Properties predicted by machine learning for possibly hypothetical materials.

When Ba₆In₂PtRh (C2/m, monoclinic) is calculated with ML-r2SCAN, the estimated bandgap energy is 0.00 eV.

When SrPH₆ (C2/m, monoclinic) is calculated with ML-HSE06, the high-frequency dielectric constant is 3.35.

We ran ML-r2SCAN on a (110) slab of CaLaAgGe (F4̄3m, cubic) and found that its E_vac − E_F is 2.97 eV.

We ran ML-RPBE on a (010) slab of La₈Al₃NiIr₈ (Immm, orthorhombic) and found that its DFT (RPBE) adsorption energy for H* is -0.65 eV.

We ran ML-r2SCAN on a Sc₃CoC₄ contact on GaN(101̄0) and found that its interfacial energy is 0.73 J m-2.

We ran ML-r²SCAN+rVV10 on SrPb₂Bi₂ (Cmcm, orthorhombic) and found that its E_form is -0.38 eV per atom.

We ran an ML model of the study of adsorption in HSE06 (starting from r²SCAN's structures) on a (202̄1) slab of TaNb₂B₆ (P6/mmm, hexagonal) and found that its energy of adsorption of H₂O from the Heyd–Scuseria–Ernzerhof (HSE06) functional is -0.83 eV.

When Mn₃Sn₂Ge (P6/mmm, hexagonal) is calculated with ML-PBEsol, the shear modulus G is 74 GPa.

When a (111̄) slab of RbRhGe₂O₆ (C2/c, monoclinic) is calculated with ML-r2SCAN, the ionization potential is 4.76 eV.

When interstitial H in In2SeS5 (P1) is calculated with an ML model of the study of a defect (r²SCAN, against HSE06's band edges) (remark: further charges may be stable), the defect formation energy (DFE) with E_F at the center of the band gap, under defect-favoring growth conditions is 0.89 eV.

We ran ML-r²SCAN+rVV10 with HSE06 band edges on an Al(110) contact to Te(101̄0) (remark: this method failed a lab check) and found that its Φ_Bn is 0.29 eV.

We ran ML-HSE06 + SOC on In0.5625Al0.4375As0.375P0.625/AlAs on Ge(110) (remark: this method failed a lab check) and found that its band offset VBM(In₀.₅₆₂₅Al₀.₄₃₇₅As₀.₃₇₅P₀.₆₂₅) − VBM(AlAs) is 0.18 eV.

When an AuIn₂ contact on BeTe(001) is calculated with ML-r²SCAN with HSE06 band edges (remark: this method failed a lab check), the Φ_Bn is 1.83 eV.

When glassy IGTO (Sn:Ga:In = 89:7:4) is calculated with ML-r²SCAN+rVV10 (remark: a learned potential made the glass), the elastic modulus is 128 GPa.

We ran ML-PBE0 on Tl₂SeSO₄F₂ (P2₁/c, monoclinic) and found that its E_form is -1.30 eV per atom.

When Sr3HgAs3P (P-1) is calculated with ML-r²SCAN and r²SCAN+rVV10, the ε(0) is 16.0.